Na21Ag3Au14F30 (P4/mmm)
functional: ML-r2SCAN, quasi-harmonic to first order
mean linear thermal expansion at 300 K by r2SCAN: 23.8 10⁻⁶/K

Al<sub>2</sub>B<sub>3</sub> (No. 143)
functional: ML-r2SCAN+rVV10, quasi-harmonic to first order
mean linear thermal expansion at 300 K by r2SCAN: 8.4 10⁻⁶/K

Cd<sub>5</sub>Ga<sub>2</sub>Ag<sub>2</sub>Ge<sub>3</sub>Te<sub>12</sub> (No. 1)
functional: ML-r2SCAN+rVV10, quasi-harmonic to first order
mean linear thermal expansion at 300 K by r2SCAN: 6.9 10⁻⁶/K

CrHfN<sub>2</sub> (No. 166)
functional: ML-r2SCAN, quasi-harmonic to first order
mean linear thermal expansion at 300 K by r2SCAN: 6.5 10⁻⁶/K

Mg<sub>2</sub>SiO<sub>4</sub> (No. 74)
functional: ML-r2SCAN, quasi-harmonic to first order
mean linear thermal expansion at 300 K by r2SCAN: 7.2 10⁻⁶/K

TaV<sub>3</sub> (No. 59)
functional: ML-r2SCAN
mean linear thermal expansion at 300 K: 7.3 ppm/K

Ta<sub>3</sub>Mn<sub>2</sub>C<sub>3</sub>N<sub>4</sub> (No. 167)
functional: ML-r2SCAN, quasi-harmonic to first order
mean linear thermal expansion at 300 K by r2SCAN: 6.0 10⁻⁶/K

Ca<sub>6</sub>Hf<sub>7</sub>AsAu<sub>33</sub> (No. 87)
functional: ML-r2SCAN, quasi-harmonic to first order
mean linear thermal expansion at 300 K by r2SCAN: 14.3 10⁻⁶/K

CsTi<sub>2</sub>SbO<sub>6</sub> (No. 146)
functional: ML-r2SCAN, quasi-harmonic to first order
mean linear thermal expansion at 300 K by r2SCAN: 10.9 10⁻⁶/K

Gd<sub>3</sub>ReO<sub>7</sub> (No. 36)
functional: ML-r2SCAN
mean linear thermal expansion at 300 K: 6.5 ppm/K

ZrNbC2 (P4/mmm)
functional: ML-r2SCAN, quasi-harmonic to first order
mean linear thermal expansion at 300 K by r2SCAN: 6.3 10⁻⁶/K

CaTa<sub>2</sub>O<sub>6</sub> (No. 74)
functional: ML-r2SCAN
mean linear thermal expansion at 300 K: 7.0 ppm/K